La₂PtAu₂ (001) (C2/m); ML-r2SCAN; WF 3.30 eV
La₂B₄O₉ (P1̄), La vacancy defect, in the growth regime where the defect forms most readily; ML-r²SCAN with HSE06 band edges (remark: further charges may be stable); formation energy with the Fermi level at midgap 0.88 eV
InVMo₂O₈ (P3̄m1); ML-r²SCAN+U; shear elastic modulus 19.4 GPa
ML GaSe contacted by Rh(100); ML-r²SCAN+rVV10 with HSE06 band edges (remark: this method failed a lab check); Schottky barrier Φ_n 1.09 eV
vacancy-ordered double perovskite Cs₂ZrCl₆(100) contacted by face-centered cubic Ag(110); ML-r²SCAN+rVV10 with HSE06 band edges (remark: this method failed a lab check); Schottky barrier Φ_n 1.08 eV
O₆H₆Br₃N (P2₁/m); ML-r²SCAN+rVV10; m_h* 4.5 mₑ
LaInO₃(001)–Re(0001) interface; ML-r²SCAN+rVV10 (remark: this method failed a lab check); interface separation energy 2.23 J/m^2
Ru₂P/Si(111) interface, with interfacial Li; ML-r²SCAN with HSE06 band edges (remark: this method failed a lab check); Schottky barrier Φ_n 0.46 eV
P63/mmc Ti(0001) on Cmcm TlI(001); ML-r²SCAN+rVV10 with HSE06 band edges (remark: this method failed a lab check); Schottky barrier Φ_n 0.54 eV
GaPSb (68.75% Sb)/Si₀.₀₉₃₇₅Ge₀.₇₈₁₂₅Sn₀.₁₂₅ (substrate: Ge(110)); ML-HSE06+SOC (remark: this method failed a lab check); hole barrier from GaP₀.₃₁₂₅Sb₀.₆₈₇₅ into Si₀.₀₉₃₇₅Ge₀.₇₈₁₂₅Sn₀.₁₂₅ -0.05 eV
ML ZrS₃ contacted by Cu(110); ML-r²SCAN+rVV10; unrelaxed work of separation W_sep 1.98 J/m^2
ordered CsCd₁.₅Zn₀.₅F₆ (R3̄m); ML-r2SCAN; E_f -2.38 eV per atom
YNi/In₂AsP(001) interface; ML-r2SCAN; specific interfacial energy -1.56 J/m^2
GaAsSb (50% Sb)/Al₀.₂₅Ga₀.₇₅As₀.₁₂₅Sb₀.₈₇₅ (substrate: GaAs(001)); ML-HSE06+SOC (remark: this method failed a lab check); electron barrier from GaAs₀.₅Sb₀.₅ into Al₀.₂₅Ga₀.₇₅As₀.₁₂₅Sb₀.₈₇₅ 0.00 eV
monoclinic MgV₂O₆(001) contacted by WC-type ZrTe(101̄0); ML-r²SCAN+rVV10 with HSE06 band edges (remark: this method failed a lab check); Schottky barrier Φ_n 1.12 eV
CaTa₂Ni₄ (I4/mmm); ML-r2SCAN; shear elastic modulus 59 GPa
R-3m Sb2Te3(0001) on I41/amd TaBO4(100); ML-r²SCAN+rVV10 with HSE06 band edges; hole barrier from Sb₂Te₃ into TaBO₄ 4.19 eV
Fe2SiS4 (I23), at 300 K; ML-r²SCAN+rVV10; isotopically pure lattice thermal conductivity 2.80 W/(m·K)
ordered K₀.₇₅Li₀.₂₅Si (010) (Pnma), from the bulk band edges; ML-r2SCAN; VBM depth below vacuum 2.55 eV
ZnSe₄S₂O₁₃ (R3m); ML-HSE06; optical permittivity ε_opt 3.19
FeRhB (221) (P4/mbm); ML-r2SCAN; WF 4.71 eV
Zr₄GaC₂ (Cmcm); ML-HSE06; estimated bandgap energy 0.00 eV
Mn2PPd2N (Amm2), (010) surface; ML-RPBE; surface energy 0.92 J/m^2
Hg0.3125Zn0.6875S0.125Se0.875/In0.4375Al0.5625As on InP(110); ML-HSE06+SOC (remark: this method failed a lab check); hole barrier from Hg₀.₃₁₂₅Zn₀.₆₈₇₅S₀.₁₂₅Se₀.₈₇₅ into In₀.₄₃₇₅Al₀.₅₆₂₅As -0.37 eV
amorphous Si78Mo22 oxynitride with 18% N; ML-r²SCAN with HSE06's shift (remark: a learned potential made the glass; this method failed a lab check); estimated Tauc optical gap 3.93 eV
V₂SiO₄ (Fddd); ML-r2SCAN; shear elastic modulus 75 GPa
NaGeP2BO8 (P-1); ML-HSE06; estimated bandgap energy 5.88 eV
lithium antimonate (LiSbO₃) (R3̄), H in an interstitial position; ML-DD-RSH-CAM (remark: further charges may be stable); (0/-1) acceptor level above the valence band 6.26 eV
InTaO₄(010)–Ni(001) interface; ML-r²SCAN+rVV10 with HSE06 band edges; Schottky barrier Φ_n 1.78 eV
Ge₂Po₅ (221) (P4/mbm); ML-r2SCAN; WF 4.44 eV
amorphous Sn92Hf6Lu2 oxide; ML-r²SCAN+rVV10 (remark: a learned potential made the glass); tensile modulus 129 GPa
AlAs/In0.9375Al0.0625As0.6875P0.3125 on GaAs(001); ML-HSE06+SOC (remark: this method failed a lab check); hole barrier from AlAs into In₀.₉₃₇₅Al₀.₀₆₂₅As₀.₆₈₇₅P₀.₃₁₂₅ -0.66 eV